{"compound": "monoclinic RbHgI2Br", "space_group": "Cm, No. 8", "method": "ML-r²SCAN + SOC", "spin splitting of the valence band [meV]": 2.58}
{"compound": "triclinic Li2Ag4Sb2SeS7", "space_group": "P-1, No. 2", "method": "ML-r²SCAN + SOC", "spin splitting of the valence band [meV]": 0.01}
{"compound": "C11H14O2S", "space_group": "P21", "method": "ML-r²SCAN + SOC", "spin splitting of the valence band [meV]": 0.02}
{"compound": "cubic KHgTlSe", "space_group": "F-43m, No. 216", "method": "ML-r²SCAN + SOC", "spin splitting of the valence band [meV]": 54.83}
{"compound": "triclinic C6H9FAs4O5", "space_group": "P-1, No. 2", "method": "ML-r²SCAN + SOC", "spin splitting of the valence band [meV]": 0.00}
{"compound": "monoclinic Bi2Pb2O7", "space_group": "Cc, No. 9", "method": "ML-r²SCAN + SOC", "spin splitting of the valence band [meV]": 4.80}
{"compound": "monoclinic YbAs2N4", "space_group": "Cc, No. 9", "method": "ML-r²SCAN + SOC", "spin splitting of the valence band [meV]": 15.26}
{"compound": "monoclinic Ba4Zr6Cu3SiN13", "space_group": "P2_1/m, No. 11", "method": "ML-r²SCAN + SOC", "spin splitting of the valence band [meV]": 0.00}